# Approximate values from a learned model for real and hypothetical materials (not simulated directly)

Mg5Rh2 (P63/mmc, hexagonal) by ML-r2SCAN → lowest plasmon energy ħω_pl 11.9 eV
RbAl6GaGeB (Cmcm, orthorhombic) by ML-r2SCAN → lowest plasmon energy ħω_pl 13.2 eV
PdBa4Ta (P-3m1, trigonal) by ML-r2SCAN → lowest plasmon energy ħω_pl 6.8 eV
La3TeAu2In3 (P-62m) by ML-r2SCAN → lowest plasmon energy ħω_pl 11.9 eV
Ba2La2Bi2P (I4/mmm, tetragonal) by ML-r2SCAN+rVV10 → lowest plasmon energy ħω_pl 9.9 eV
Ni13Sb2Te2 (Amm2) by ML-r2SCAN → lowest plasmon energy ħω_pl 17.7 eV
Ca2Sr2ZnGa3 (Cmmm, orthorhombic) by ML-r2SCAN → lowest plasmon energy ħω_pl 11.0 eV
LaCaMg (P4/nmm) by ML-r2SCAN → lowest plasmon energy ħω_pl 9.9 eV